Surrogate-model predictions

zinc-blende GaAs, K interstitial immediately neighbouring the Cl-on-As substitution by estimated HSE06 => binding energy associated with Cl_As(0) + K_i(+1) + 2 e⁻ → Cl_As–K_i(-1) 0.4 eV
C-type Y2O3, S in place of one O atom paired with Ti replacing an Y atom by estimated HSE06 => pair binding energy (S_O(0) + Ti_Y(+1) → S_O–Ti_Y(+1)) 0.84 eV
diamond, Fe at an interstitial site with an extra C atom between lattice sites as its nearest neighbour by ML-estimated HSE06 => binding energy with pair and constituents neutral 4.52 eV
4H-SiC, Ta at a site normally held by Si in the first coordination shell of Mg occupying one Si site by ML-predicted HSE06 => energy lowering upon pairing, Mg_Si(-1) + Ta_Si(+1) → Mg_Si–Ta_Si(0) 0.77 eV
wurtzite AlN, Fe on Al's site next to Si on Al's site by ML-predicted HSE06 => complex binding energy for total charge +1 0.04 eV
bixbyite In2O3, 1NN complex of Mo at a site normally held by In with substitutional Ti on the In site by ML-HSE06 => pair binding energy (Mo_In(+3) + Ti_In(+1) → Mo_In–Ti_In(+4)) -0.76 eV
ferroelectric orthorhombic HfO2, Lu on Hf's site next to Mg on Hf's site by ML-estimated HSE06 => charge-conserving binding energy for Lu_Hf(-1) + Mg_Hf(0) → Lu_Hf–Mg_Hf(-1) 0.6 eV
CaF2 (Fm-3m), complex of one Mn atom in an interstitial position and an extra Cu atom between lattice sites at nearest-neighbour separation by ML-HSE06 => equilibrium binding energy at mid-gap 0.08 eV
zinc-blende InP, As occupying one In site in the first coordination shell of a single Ti atom replacing In by ML-predicted HSE06 => binding energy (positive if they attract) (As_In(+2) + Ti_In(+1) → As_In–Ti_In(+3)) -0.48 eV
zircon, ZrSiO4, complex of substitutional calcium on the silicon sublattice and a vacant oxygen site by estimated HSE06 => binding energy (positive if they attract) (Ca_Si(0) + v_O(+2) → Ca_Si–v_O(+2)) 2.42 eV
litharge-type SnO, Ag substituting for Sn next to N replacing an O atom by ML-estimated HSE06 => complex binding energy, Ag_Sn(0) + N_O(-1) → Ag_Sn–N_O(-1) 0.23 eV
α-quartz SiO2, C_O-O_i complex by ML-HSE06 => pair binding energy (C_O(+2) + O_i(0) → C_O–O_i(+2)) 5.16 eV